Machine-learning estimates, not calculations

At the ML-estimated r2SCAN+rVV10 level, a niobium-germanium (100)/monoclinic bismuth vanadate (010) junction (remark: this method failed a lab check: work of separation) shows a work of interfacial separation of 2.74 J/m2.
At the ML-estimated r2SCAN+rVV10 level, R-3m PtCoO2(0001) on P-3m1 CaMg2Bi2(10-11) (remark: this method failed a lab check: work of separation) shows a work of interfacial separation of 2.95 J/m2.